# Learned estimates of DFT results for real and hypothetical materials

[ML-r²SCAN+rVV10] LiZnP (P63mc): bulk modulus = 70 GPa
[ML-DFT (r2SCAN)] Ti7In5Fe8SnIr2 (R3m): bulk modulus = 129 GPa
[ML-DFT (r2SCAN)] Ba8Y4Tl2Bi6O25 (C2/m): bulk modulus = 91 GPa
[ML-DFT (r2SCAN)] Y5Pd2Al (I4/mcm): bulk modulus = 64 GPa
[ML-DFT (r2SCAN)] PtCo2Ga4 (Cmmm): bulk modulus = 143 GPa
[ML-DFT (r2SCAN)] Eu2Co4GaP3 (P4mm): bulk modulus = 99 GPa
[ML-DFT (r2SCAN)] CsIn2Ga3 (Cm): bulk modulus = 36.8 GPa
[ML-r²SCAN+rVV10] KTi5IrO6 (Cmmm): bulk modulus = 167 GPa